Machine-learning estimates, not calculations

We ran ML-HSE06 on an iron–rhenium defect pair (Feᵢ–Re_Ga) in zinc blende GaP and found that its binding energy (positive if they attract) (Fermi level at mid-gap) is 0.5 eV.

When Be on Si's site next to P on Si's site in α-quartz SiO2 (P3221) is calculated with ML-HSE06, the binding energy (positive if they attract) (Fermi level at mid-gap) is 2.49 eV.

We ran ML-estimated HSE06 on Nb on Al's site next to Sc on Al's site in α-Al2O3 (R-3c) and found that its binding energy (positive if they attract) (Nb_Al(-2) + Sc_Al(0) → Nb_Al–Sc_Al(-2)) is 0.97 eV.

We ran surrogate HSE06 on a manganese–titanium defect pair (Mnᵢ–Ti_B) in hexagonal BN and found that its binding energy (positive if they attract) (Ti_B(-1) + Mn_i(0) → Ti_B–Mn_i(-1)) is 1.66 eV.

When a vacancy–yttrium defect pair (VHf–YHf) in monoclinic HfO₂ (#14) is calculated with estimated HSE06, the binding energy (positive if they attract) (Y_Hf(-1) + v_Hf(-4) → Y_Hf–v_Hf(-5)) is -0.62 eV.

When a titanium–indium defect pair (TiAl–InAl) in wurtzite AlN is calculated with estimated HSE06, the binding energy (positive if they attract) (In_Al(0) + Ti_Al(-1) → In_Al–Ti_Al(-1)) is 0.08 eV.

When a tantalum–gallium defect pair (TaZn–GaZn) in zinc blende ZnS (#216) is calculated with ML-HSE06, the binding energy (positive if they attract) (Ga_Zn(+1) + Ta_Zn(+1) → Ga_Zn–Ta_Zn(+2)) is -0.29 eV.

We ran surrogate HSE06 on Pt on Si's site next to interstitial Cr in diamond cubic Si (Fd-3m) and found that its binding energy (positive if they attract) (Pt_Si(-1) + Cr_i(+1) → Pt_Si–Cr_i(0)) is 1.33 eV.

We ran estimated HSE06 on a nitrogen–boron defect pair (Nᵢ–B_Ga) in β-Ga₂O₃ and found that its binding energy (positive if they attract) (B_Ga(0) + N_i(+1) → B_Ga–N_i(+1)) is 0.99 eV.

We ran estimated HSE06 on a lithium–silver defect pair (LiGa–AgGa) in wurtzite GaN (#186) and found that its binding energy (positive if they attract) (Ag_Ga(-2) + Li_Ga(-2) → Ag_Ga–Li_Ga(-4)) is -1.78 eV.

When Mg on In's site next to Na on In's site in bixbyite In2O3 (Ia-3) is calculated with ML-HSE06, the binding energy (positive if they attract) (Mg_In(-1) + Na_In(-2) → Mg_In–Na_In(-3)) is -0.78 eV.

When P on Hf's site next to interstitial Cl in HfSiO4 (I41/amd) is calculated with surrogate HSE06, the binding energy (positive if they attract) (Fermi level at mid-gap) is 1.95 eV.

We ran ML-estimated HSE06 on an oxygen–silver defect pair (Oᵢ–Ag_Sc) in bixbyite Sc₂O₃ and found that its binding energy (positive if they attract) (between neutral defects) is 0.86 eV.

When Li on Hf's site next to Na on Zr's site in HfZrO4 (Pc) (an ordered alloy) is calculated with surrogate HSE06, the binding energy (positive if they attract) (Fermi level at the host's own trapped hole's level) is 1.23 eV.

When a zinc–arsenic defect pair (ZnGe–AsGe) in alpha-Ge is calculated with estimated HSE06, the binding energy (positive if they attract) (between neutral defects) is 1.62 eV.

We ran ML-HSE06 on C on Sn's site next to Zr on Sn's site in rutile SnO2 (P42/mnm) and found that its binding energy (positive if they attract) (Fermi level at the conduction band's bottom) is 0.43 eV.

When Cl on S's site next to Sn on Mo's site in 2H-MoS2 (P63/mmc) is calculated with ML-estimated HSE06, the binding energy (positive if they attract) (Fermi level at the valence band's top) is 0.61 eV.

We ran ML-predicted HSE06 on a ruthenium–carbon defect pair (RuGe–CGe) in zinc blende Si₀.₅Ge₀.₅ (ordered alloy) and found that its binding energy (positive if they attract) (C_Ge(0) + Ru_Ge(-1) → C_Ge–Ru_Ge(-1)) is 0.18 eV.

We ran ML-HSE06 on Cu on Ga's site next to Fe on Ga's site in zinc-blende GaAs (F-43m) and found that its binding energy (positive if they attract) (Cu_Ga(-2) + Fe_Ga(-1) → Cu_Ga–Fe_Ga(-3)) is -0.6 eV.

When an oxygen–carbon defect pair (Oᵢ–C_Sr) in antiferrodistortive TiSrO₃ is calculated with ML-estimated HSE06, the binding energy (positive if they attract) (between neutral defects) is 1.74 eV.

We ran estimated HSE06 on Cl on C's site next to interstitial Be in 3C-SiC (F-43m) and found that its binding energy (positive if they attract) (Fermi level at the conduction band's bottom) is 0.93 eV.

When a vacancy–calcium defect pair (VZr–CaZr) in monoclinic ZrO₂ (#14) is calculated with ML-HSE06, the binding energy (positive if they attract) (Fermi level at the conduction band's bottom) is -1.05 eV.

We ran estimated HSE06 on a beryllium–strontium defect pair (Beᵢ–Sr_Ti) in anatase TiO₂ (#141) and found that its binding energy (positive if they attract) (Fermi level at the host's own trapped hole's level) is -0.41 eV.

We ran ML-estimated HSE06 on a cobalt–magnesium defect pair (Coᵢ–Mg_Ge) in alpha-quartz GeO₂ and found that its binding energy (positive if they attract) (Mg_Ge(-2) + Co_i(+1) → Mg_Ge–Co_i(-1)) is 2.34 eV.